Estimated by a model fitted to DFT

* Pd(001) on ZnTiO3(0001) (ilmenite structure): ML-estimated r2SCAN+rVV10 (remark: this method failed a lab check: a work of adhesion's change between two substrates) work of separation 1.26 J/m^2